{"formula": "amorphous Ge-Se-Te-Sb (31 at.% Se, 23 at.% Te and 13 at.% Sb, balance Ge)", "xc": "an ML model of a learned potential", "density [g/cm³]": 5.12}